| Formula | Theory | Remark | Work of separation [J/m²] |
|---|---|---|---|
| bilayer InTe2Cl | ML-r2SCAN+rVV10 | this method failed a lab check | 0.286 |
| IrSe2 homobilayer | ML-r2SCAN+rVV10 | this method failed a lab check | 0.612 |
| Bi2Te3 homobilayer | ML-r2SCAN+rVV10 | this method failed a lab check | 0.301 |
| CdCl2 homobilayer | ML-r2SCAN+rVV10 | this method failed a lab check | 0.181 |
| bilayer TaTe3 | ML-r2SCAN+rVV10 | this method failed a lab check | 0.404 |
| GeS homobilayer | ML-r2SCAN+rVV10 | this method failed a lab check | 0.461 |
| bilayer Zr2AsS2 | ML-r2SCAN+rVV10 | this method failed a lab check | 0.330 |
| CrPS4 homobilayer | ML-r2SCAN+rVV10 | this method failed a lab check | 0.254 |